Surrogate-model predictions

P63/mmc WSe2(0001) on Fm-3m K2PtCl6(111) | ML-predicted r2SCAN+rVV10 | work of separation (WoS): 0.28 J/m^2
orthorhombic Ir2Si (100) on a cubic Si (100) substrate | ML-predicted r2SCAN+rVV10 (remark: this method failed a lab check: work of separation) | work of separation (WoS): 4.3 J/m^2
C2/m TaSb2(001) on I41/amd TbPO4(110) | ML-predicted r2SCAN+rVV10 (remark: this method failed a lab check: work of separation) | work of separation (WoS): 1.25 J/m^2
orthorhombic NbB (010) on a trigonal SrMg2Sb2 (0001) substrate | ML-predicted r2SCAN+rVV10 (remark: this method failed a lab check: work of separation) | work of separation (WoS): 2.03 J/m^2
Fm-3m Ag(110) on P63mc CuI(11-20) | ML-predicted r2SCAN+rVV10 (remark: this method failed a lab check: work of separation) | work of separation (WoS): 0.73 J/m^2
P6/mmm TaB2(10-11) on Pm-3n Nb3Pt(110) | ML-predicted r2SCAN+rVV10 | work of separation (WoS): 4.31 J/m^2
cubic YPt3 (111) on a layered hexagonal MgMoN2 (0001) substrate | ML-predicted r2SCAN+rVV10 (remark: this method failed a lab check: work of separation) | work of separation (WoS): 3.45 J/m^2
L12-ordered CuAu3 (100) on a cubic ScSb (100) substrate | ML-predicted r2SCAN+rVV10 | work of separation (WoS): 2.13 J/m^2
CsCl-type HoRh (110) on a hexagonal NbN (10-10) substrate | ML-predicted r2SCAN+rVV10 | work of separation (WoS): 2.93 J/m^2
Na(110) on TaN-ended TaN(11−21) (ε-TaN structure) | ML-predicted r2SCAN+rVV10 (remark: this method has passed no lab check, and failed one on pairs that react) | interfacial cleavage energy: 1.19 J/m^2
bct In (101) on a tetragonal GeO2 (110) substrate | ML-predicted r2SCAN+rVV10 (remark: this method failed a lab check: work of separation) | work of separation (WoS): 0.84 J/m^2
cubic LaNi2 (100) on a monoclinic HfS3 (001) substrate | ML-predicted r2SCAN+rVV10 (remark: this method failed a lab check: work of separation) | work of separation (WoS): 1.83 J/m^2
MgCu2-type HfMo2 (110) on a cubic Laves phase LuIr2 (100) substrate | ML-predicted r2SCAN+rVV10 | work of separation (WoS): 4.84 J/m^2
cubic MnS (100) on a rhombohedral LaAlO3 (10-14) substrate | ML-predicted r2SCAN+rVV10 | work of separation (WoS): 1.08 J/m^2
NaCl-type ThP (100) on a B1 NaH (100) substrate | ML-predicted r2SCAN+rVV10 (remark: this method failed a lab check: work of separation) | work of separation (WoS): 0.51 J/m^2
tetragonal TaO2 (110) on a wolframite-type ZnWO4 (110) substrate | ML-predicted r2SCAN+rVV10 (remark: this method failed a lab check: work of separation) | work of separation (WoS): 2.03 J/m^2
interface between Au (111) and Nb-terminated Nb2AlC (0001) (211 MAX type) | ML-predicted r2SCAN+rVV10 (remark: this method has passed no lab check, and failed one on pairs that react) | interfacial cleavage energy: 4.16 J/m^2
hexagonal LaZn5 (0001) on a rhombohedral SrSn2As2 (0001) substrate | ML-predicted r2SCAN+rVV10 | work of separation (WoS): 1.05 J/m^2
tetragonal ZnSiAs2 (100) on a rhombohedral LaAlO3 (01-12) substrate | ML-predicted r2SCAN+rVV10 | work of separation (WoS): 1.22 J/m^2
R3m InSe(0001) on P-3m1 Sm2O2S(0001) | ML-predicted r2SCAN+rVV10 | work of separation (WoS): 0.41 J/m^2
interface between Ru (0001) and TiN (001) (rock salt type) | ML-predicted r2SCAN+rVV10 (remark: this method has passed no lab check, and failed one on pairs that react) | interfacial cleavage energy: 2.77 J/m^2
monoclinic Ta2O5 (100) on a rhombohedral Ga2O3 (01-12) substrate | ML-predicted r2SCAN+rVV10 | work of separation (WoS): 2.76 J/m^2
cubic ScSb (100) on a trigonal Ti2O (01-11) substrate | ML-predicted r2SCAN+rVV10 | work of separation (WoS): 1.88 J/m^2
hexagonal TaS2 (0001) on an orthorhombic SrHfO3 (010) substrate | ML-predicted r2SCAN+rVV10 (remark: this method failed a lab check: work of separation) | work of separation (WoS): 0.75 J/m^2
orthorhombic Ag3Sn (001) on a hexagonal TlInS2 (10-10) substrate | ML-predicted r2SCAN+rVV10 (remark: this method failed a lab check: work of separation) | work of separation (WoS): 0.55 J/m^2
P-1 HfZrO4(001) [baddeleyite (001)] on P42/nmc HfO2(001) | ML-predicted r2SCAN+rVV10 | work of separation (WoS): 3.51 J/m^2
hexagonal Re (0001) on a cubic PtAl (110) substrate | ML-predicted r2SCAN+rVV10 | work of separation (WoS): 3.61 J/m^2
cubic LaS (100) on a tetragonal SnO2 (110) substrate | ML-predicted r2SCAN+rVV10 (remark: this method failed a lab check: work of separation) | work of separation (WoS): 2.39 J/m^2
tetragonal Hf3Si2 (110) on an orthorhombic BaBr2 (100) substrate | ML-predicted r2SCAN+rVV10 (remark: this method failed a lab check: work of separation) | work of separation (WoS): 1.23 J/m^2
B1 LiF (100) on a rhombohedral CuGaO2 (01-12) substrate | ML-predicted r2SCAN+rVV10 | work of separation (WoS): 0.41 J/m^2
P63/mmc Co(10-11) on I41md NbAs(001) | ML-predicted r2SCAN+rVV10 | work of separation (WoS): 4.45 J/m^2
cubic HfB12 (100) on a hexagonal Nb3Te4 (10-10) substrate | ML-predicted r2SCAN+rVV10 | work of separation (WoS): 1.73 J/m^2